1. FrAlF4·2H2O (C2/c): ML-r²SCAN hole mass 13.4 m_e
2. SrIn(BF₄)F₂ (P1): ML-r²SCAN+rVV10 hole mass 2.95 m_e
3. NaCaPrAt₆ (P3̄1c): ML-r²SCAN+rVV10 hole mass 1.10 m_e
4. BaYKS₃ (Cmcm): ML-r²SCAN hole mass 1.19 m_e
5. Mg₅Zn₇S₁₂ (P6₃22): ML-r²SCAN hole mass 1.59 m_e
6. KPbMnBr₅ (C2/c): ML-r²SCAN+U+rVV10 hole mass 1.77 m_e
7. Mn₃SiCl₄F₄ (I4̄2m): ML-r²SCAN+U+rVV10 hole mass 4.3 m_e
8. ordered K₁.₅Na₀.₅ThO₃ (C2/c): ML-r²SCAN hole mass 5.4 m_e
9. RbNa₃Mg₃PbF₁₂ (P2₁/c): ML-r²SCAN hole mass 6.5 m_e
10. Se21H21IO3Sn (R3): ML-r²SCAN+rVV10 hole mass 6.3 m_e
11. Rb₆Ho₄Th₃Mg₅Te₂₀ (P1̄): ML-r²SCAN+rVV10 hole mass 1.18 m_e
12. La₅Y₅Nb₂Mo₄O₃₂ (Cc): ML-r²SCAN hole mass 8.4 m_e
13. Ni2Sn3MoO11 (P21/c): ML-r²SCAN+U hole mass 5.0 m_e
14. Co(H₂PO₄)₂·2H₂O (P2₁/c): ML-r²SCAN+U hole mass 20.0 m_e
15. ordered Sc₀.₂₅Al₀.₇₅N (P3m1): ML-r²SCAN hole mass 2.46 m_e
16. AgRuHfO₄ (C2/m): ML-r²SCAN+U hole mass 3.4 m_e
17. TeMo₇SO₂₂ (Cm): ML-r²SCAN+rVV10 hole mass 4.1 m_e
18. Mg₂Sc₂Te₅ (C2/m): ML-r²SCAN+rVV10 hole mass 0.43 m_e
19. Zr₃PN₅ (P4̄): ML-r²SCAN hole mass 1.01 m_e
20. Mn₃SiSe₅ (P2₁): ML-r²SCAN+rVV10 hole mass 1.93 m_e
21. NaTlBi₂F₁₂ (I4₁md): ML-r²SCAN hole mass 3.14 m_e
22. Sr3SbN (Imm2): ML-r²SCAN hole mass 0.45 m_e
23. BaCa₂WN₄ (Pbca): ML-r²SCAN hole mass 7.2 m_e
24. Ca₃Ta₂O₈ (I4cm): ML-r²SCAN+rVV10 hole mass 3.19 m_e
25. CsCN₃O₆ (P2₁/c): ML-r²SCAN hole mass 24.7 m_e
26. Rb₂HfBr₅Cl (I4mm): ML-r²SCAN+rVV10 hole mass 1.32 m_e
27. Rb₂PtBr₂Cl₄ (I4/mmm): ML-r²SCAN+rVV10 hole mass 2.07 m_e
28. ordered K₀.₅NaLi₁.₅Al₂As₀.₅P₂.₅ (P2₁/m): ML-r²SCAN+rVV10 hole mass 0.81 m_e
29. La₂NpS₅ (Pnma): ML-r²SCAN hole mass 2.12 m_e
30. CuP2O4 (P42/mbc): ML-r²SCAN hole mass 3.4 m_e
31. CsHgAsSe₃ (P2₁/c): ML-r²SCAN+rVV10 hole mass 2.16 m_e
32. C₁₄H₈Cl₂N₂O₄ (P1̄): ML-r²SCAN+rVV10 hole mass 6.1 m_e